W2RbO6 (Pmma) | ML-r2SCAN meta-GGA (remark: without LO-TO splitting) | top optical phonon 900 cm⁻¹
Cr2Fe3H18Au4C12N18 (P-1) | ML-r2SCAN+rVV10 (remark: without LO-TO splitting) | top optical phonon 3363 cm⁻¹
Sr2PrBiO6 (P1) | ML-r2SCAN meta-GGA (remark: without LO-TO splitting) | top optical phonon 612 cm⁻¹
ZrCr2Sr3O9 (C2) | ML-r2SCAN+U (remark: without LO-TO splitting) | top optical phonon 827 cm⁻¹
SrAu2TiSe4 (I222) | ML-r2SCAN+rVV10 (remark: without LO-TO splitting) | top optical phonon 313 cm⁻¹
V6AlBO16 (P6_3/mmc) | ML-r2SCAN+U (remark: without LO-TO splitting) | top optical phonon 1255 cm⁻¹
V5Ra2O9 (P4/mmm) | ML-r2SCAN meta-GGA (remark: without LO-TO splitting) | top optical phonon 624 cm⁻¹
Sc2Zr2O7 (C2/m) | ML-r2SCAN meta-GGA (remark: without LO-TO splitting) | top optical phonon 851 cm⁻¹
CdHg3Te2S2 (C2) | ML-r2SCAN+rVV10 (remark: without LO-TO splitting) | top optical phonon 272 cm⁻¹
Hf5ZnTi3 (P63/mcm) | ML-r2SCAN meta-GGA (remark: without LO-TO splitting) | top optical phonon 234 cm⁻¹
MgB2C2 (Pbcm) | ML-r2SCAN meta-GGA (remark: without LO-TO splitting) | top optical phonon 1264 cm⁻¹
CsRbS (Pnma) | ML-r2SCAN+rVV10 (remark: without LO-TO splitting) | top optical phonon 179 cm⁻¹
Al3ZnGeN5 (P-1) | ML-r2SCAN meta-GGA (remark: without LO-TO splitting) | top optical phonon 815 cm⁻¹
PH12C14N3 (P2_1) | ML-r2SCAN meta-GGA (remark: without LO-TO splitting) | top optical phonon 3283 cm⁻¹
AgPH2S4 (P1) | ML-HSEsol (remark: without LO-TO splitting) | top optical phonon 2077 cm⁻¹
RuY2LiSr3O8 (P3m1) | ML-r2SCAN meta-GGA (remark: without LO-TO splitting) | top optical phonon 673 cm⁻¹
Na2C2O4N8·3H2O (C2) | ML-r2SCAN meta-GGA (remark: without LO-TO splitting) | top optical phonon 3616 cm⁻¹
Cr2MnO8 (C2/m) | ML-r2SCAN+rVV10 (remark: without LO-TO splitting) | top optical phonon 1060 cm⁻¹
VWO4 (Cmmm) | ML-PBEsol+U (remark: without LO-TO splitting) | top optical phonon 779 cm⁻¹
Y4ZrAg5 (P4/mmm) | ML-r2SCAN meta-GGA (remark: without LO-TO splitting) | top optical phonon 169 cm⁻¹
Sn2CaBa3 (Ibam) | ML-r2SCAN meta-GGA (remark: without LO-TO splitting) | top optical phonon 169 cm⁻¹
LiPH2S2 (C2/m) | ML-r2SCAN+rVV10 (remark: without LO-TO splitting) | top optical phonon 2138 cm⁻¹
In7GeTaO8 (F-43m) | ML-r2SCAN meta-GGA (remark: without LO-TO splitting) | top optical phonon 792 cm⁻¹
C37H28O4 (I-4) | ML-r2SCAN0 (remark: without LO-TO splitting) | top optical phonon 3315 cm⁻¹